Estimated by a model fitted to DFT

Q: What does estimated HSE06 give for one O atom in an interstitial position as a nearest neighbour of Y substituting for Hf in monoclinic HfO2 (remark: shallow levels aren't counted)?
A: The ε(+1/0) above the valence band maximum is 1.2 eV.

Task: estimate the ML-HSE06 result for the C-on-O substitution and In substituting for Zr side by side in monoclinic ZrO2.
Answer: binding energy (positive if they attract) (C_O(+3) + In_Zr(-1) → C_O–In_Zr(+2)) 1.18 eV

Q: What does surrogate HSE06 give for substitutional boron on the silicon sublattice next to a silicon vacancy in quartz (SiO2) (space group P3221)?
A: The charge-conserving binding energy for B_Si(-1) + v_Si(-2) → B_Si–v_Si(-3) is -0.6 eV.

Task: estimate the estimated HSE06 result for the -1 state of As on the O site paired with a O vacancy in La2O3 (hexagonal).
Answer: kinetic barrier to long-range diffusion 3.03 eV

Q: What does ML-estimated HSE06 give for the Sb_Al-Ta_Al complex in α-Al2O3 (space group R-3c)?
A: The binding energy (positive if they attract) (between neutral defects) is 1.2 eV.

Q: What does ML-predicted HSE06 give for Cl on C's site next to S on C's site in 3C-SiC?
A: The pair binding energy (Cl_C(+1) + S_C(+2) + 2 e⁻ → Cl_C–S_C(+1)) is 0 eV.

Q: What does surrogate HSE06 give for Sn substituting for Ga immediately neighbouring Se on the N sublattice in wurtzite GaN?
A: The binding energy of the complex formed via Se_N(+1) + Sn_Ga(+1) + e⁻ → Se_N–Sn_Ga(+1) is -0.79 eV.

Task: estimate the ML-predicted r2SCAN result for Co-site Ni with an adjacent Co vacancy in Co (hcp).
Answer: kinetic barrier to long-range diffusion 0.82 eV

Q: What does surrogate HSE06 give for S substituting for N beside Ga at a N site in beta-Si3N4?
A: The binding energy associated with Ga_N(+2) + S_N(+1) → Ga_N–S_N(+3) is -0.55 eV.

Task: estimate the surrogate HSE06 result for the nearest-neighbour pair of a single P atom replacing Ga and Ti on the Ga sublattice in β-Ga2O3 (remark: shallow levels aren't counted).
Answer: ε(+1/0) referenced to the valence band edge 3.78 eV

Q: What does estimated HSE06 give for vanadium in an interstitial position adjacent to a substitutional silver impurity in silicon?
A: The E_bind ((Ag_Si–vanadium_i)¹⁺ from Ag_Si⁰ + vanadium_i¹⁺, positive = bound) is 1.37 eV.

Q: What does ML-predicted r2SCAN give for the +1 state of Ni_Ge bound to a nearest-neighbour Ge vacancy in Ge (diamond-cubic)?
A: The hopping barrier for long-range diffusion is 0.81 eV.